Task: estimate the ML-r2SCAN shifted to the HSE06 gap result for ThHf2Ca3N6 (C2/m, no. 12).
Answer: refractive-index anisotropy at 589 nm 0.3

Q: What does ML-r2SCAN shifted to the HSE06 gap give for Ga2CuAsS2 (Cmc21, no. 36)?
A: The long-wavelength birefringence is 0.12.

Task: estimate the ML-r²SCAN result for Co4NbSc (F-43m, no. 216).
Answer: spin polarization at the Fermi level 13 %

Q: What does ML-r2SCAN+U shifted to the HSE06 gap give for FeZnSbO5 (C2/c, no. 15)?
A: The long-wavelength birefringence is 0.07.